Surrogate-model predictions

At the ML-HSE06 level, a complex of a Sc_Si substitution and interstitial nickel in 4H-SiC [P63mc] shows a charge-neutral pair binding energy of 1.7 eV.

According to ML-HSE06, C on Al's site next to P on O's site in alpha-Al2O3 has an energy lowering upon pairing, C_Al(+1) + P_O(+5) → C_Al–P_O(+6) of 1.88 eV.

At the estimated HSE06 level, one In atom in place of a host Zr atom with Cl at a site normally held by O as its nearest neighbour in monoclinic ZrO2 shows a binding energy of the neutral pair of 5.14 eV.

According to ML-estimated HSE06, interstitial H next to interstitial vanadium (V, which isn't a vacancy) in cubic Sc2O3 [Ia-3] has a binding energy of the complex (energy cost of separating the pair) for H$_\text{i}$ (q = -1) + vanadium$_\text{i}$ (q = -1) ⇌ (H$_\text{i}$–vanadium$_\text{i}$) (q = -2) of 0.15 eV.

According to ML-HSE06, interstitial Co directly beside Fe at a site normally held by Ga in wurtzite GaN [P63mc] has a binding energy of the complex formed via Fe_Ga(-1) + Co_i(+1) → Fe_Ga–Co_i(0) of 1.07 eV.

According to ML-HSE06, the P-on-Ge substitution and the N_Ge substitutional defect side by side in germanium has a binding energy (positive if they attract) (Fermi level at the conduction band's bottom) of 1.1 eV.

At the ML-estimated HSE06 level, a complex of Ag substituting for Ga and an Al atom occupying a Ga site in beta-Ga2O3 [C2/m] shows a binding energy (positive if they attract) (Ag_Ga(+1) + Al_Ga(0) → Ag_Ga–Al_Ga(+1)) of 0.07 eV.

At the surrogate HSE06 level, S replacing an O atom beside Be substituting for Hf in HfSiO4 [I41/amd] shows a reaction energy gain for Be_Hf(-2) + S_O(+2) → Be_Hf–S_O(0) of 3.8 eV.

At the estimated HSE06 level, an In_Hf substitution paired with a Cr atom at an interstitial site in monoclinic HfO2 shows a reaction energy gain for In_Hf(-1) + Cr_i(+1) → In_Hf–Cr_i(0) of 0.53 eV.

According to ML-HSE06, the Se-on-Si substitution and F at an interstitial site side by side in silicon has a fixed-charge binding energy for Se_Si(+1) + F_i(-1) → Se_Si–F_i(0) of 1.09 eV.

At the surrogate HSE06 level, Ca on In's site next to Li on In's site in crystalline InGaZnO4, with Ga and Zn ordered in rows shows a binding energy in the neutral charge state of 0.95 eV.

According to surrogate HSE06, a complex of Si at a C site and an extra, interstitial Fe atom in cubic diamond (C) has an energy lowering upon pairing, Si_C(0) + Fe_i(+2) → Si_C–Fe_i(+2) of 0.48 eV.

At the estimated HSE06 level, titanium in place of one cadmium atom next to a vacant tellurium site in zinc-blende CdTe [F-43m] shows a binding energy of the pair in charge state +2 of 0.34 eV.

At the surrogate HSE06 level, interstitial Fe next to interstitial H in low quartz (SiO2) shows a binding energy of the complex formed via Fe_i(+1) + H_i(+1) → Fe_i–H_i(+2) of -1.15 eV.

According to estimated HSE06, substitutional Al on the Ti site directly beside C at a site normally held by O in rutile TiO2 has a E_B (neutral) of 2.58 eV.

At the estimated HSE06 level, interstitial Mn beside interstitial Ge in zinc-blende SiGe (an ordered alloy) shows a binding energy (positive if they attract) (Ge_i(+1) + Mn_i(+1) → Ge_i–Mn_i(+2)) of 0.66 eV.

According to ML-HSE06, the F_As-S_As pair in cubic GaAs has a binding energy at E_F = the conduction band's bottom of 1.06 eV.

According to estimated HSE06, the Y_Zr substitutional defect as a nearest neighbour of Fe substituting for Zr in zircon-type ZrSiO4 has a complex binding energy with E_F at mid-gap of -0.23 eV.

According to surrogate HSE06, the 1NN complex of a single Zn atom replacing Y with a single Be atom replacing Y in cubic Y2O3 [Ia-3] has a charge-neutral pair binding energy of 1.08 eV.

According to estimated HSE06, Se on S's site next to interstitial F in 2H-WS2 has a binding energy, neutral complex from neutral partners of -0.06 eV.

According to surrogate HSE06, an extra Li atom between lattice sites with the Ga-on-Zn substitution as its nearest neighbour in B4 ZnO has a binding energy for Ga_Zn(+1) + Li_i(+1) → Ga_Zn–Li_i(+2) of -0.56 eV.

According to ML-estimated HSE06, Nb on Al's site next to Si on N's site in w-AlN has a binding energy for Nb_Al(+2) + Si_N(-1) → Nb_Al–Si_N(+1) of 2.31 eV.

According to ML-estimated HSE06, a complex of a Mg atom occupying a Ge site and Ti in place of one Ge atom in alpha-quartz GeO2 [P3121] has an energy gain upon Mg_Ge(0) + Ti_Ge(0) → Mg_Ge–Ti_Ge(0) of 0.7 eV.

According to surrogate HSE06, the F interstitial adjacent to interstitial N in cuprite Cu2O has a binding energy with pair and constituents neutral of 1.65 eV.